The following values are all machine-learning estimates of the named functional's results, rather than calculations or measurements. Some random noise has been added.

The short answer is that the ML-predicted DFT (r2SCAN) dopant segregation energy for an interstitial Ni atom at the Si(110) face beneath a layer of PtGe₂ (remark: an idealized interface) is -1.7 eV.
Turning to a single Nb interstitial at the boundary between Ge(111) and a film of MoSi₂ (remark: an idealized interface), the ML-predicted DFT (r2SCAN) interfacial dopant segregation energy amounts to -3.1 eV.
This section concerns interstitial Ta at the Si(110) face beneath a layer of Gd₃Si₅ (remark: an idealized interface), whose segregation energy in ML-predicted DFT (r2SCAN) is -3.4 eV.
Question: For an interface between Sc (hcp) and Si(100) containing Sb substituting for Si (remark: an idealized interface), what is the bulk-to-interface segregation energy in ML-predicted DFT (r2SCAN)? Answer: -1.4 eV.
At the ML-predicted DFT (r2SCAN) level, the segregation energy (final minus initial energy as the dopant leaves the semiconductor interior for the best interface site) for Be at a site normally held by Si at the junction of Re and Si(110) (remark: an idealized interface) is -2.64 eV.
The entry for the Ti interstitial at the buried interface of Hf-covered Ge(100) (remark: an idealized interface) records the ML-predicted DFT (r2SCAN) interface segregation energy (lowest-energy interface site minus semiconductor bulk site) as -3.0 eV.
The entry for a single Sn atom replacing Si at the interface that Si(110) forms with Ti (remark: an idealized interface) records the ML-predicted DFT (r2SCAN) segregation energy (energy change on moving the dopant from inside the semiconductor to its most stable interface site) as -0.26 eV.
For Se on a host lattice site located at the Si(100)/TaS₂ boundary (remark: an idealized interface), the segregation energy (dopant energy at the best interface site minus that inside the semiconductor) expected from ML-predicted DFT (r2SCAN) is about -0.71 eV.
Turning to Ga occupying one Si site at the boundary between Si(100) and a film of TaRh₃ (relaxed from COD 1537859) (remark: an idealized interface), the ML-predicted DFT (r2SCAN) interfacial segregation energy amounts to -0.9 eV.
The ML-predicted DFT (r2SCAN) number for the dopant segregation energy (positive if the dopant prefers the semiconductor interior to every interface site) of a single Sn atom replacing Ge at the plane of contact between a-TiO₂ and Ge(100) (remark: an idealized interface; a learned potential made the glass) is about -0.52 eV.
ML-predicted DFT (r2SCAN) energy of segregation (dopant at the optimal interface site minus dopant in the semiconductor) for the Ni₂B/Si(100) heterointerface hosting interstitial Ru (remark: an idealized interface): -2.33 eV.
For a system consisting of an extra Co atom between lattice sites at the boundary between Si(111) and a film of TiGe₂ (remark: an idealized interface), the ML-predicted DFT (r2SCAN) interface segregation energy (referenced to the dopant inside the semiconductor, negative if the best interface site attracts it) is about -1.8 eV.
The segregation energy (best interface site versus semiconductor bulk, negative values favour pile-up) for one O atom in an interstitial position placed at the ZrGe-on-Ge(111) interface (remark: an idealized interface), according to ML-predicted DFT (r2SCAN), is about -1.36 eV.
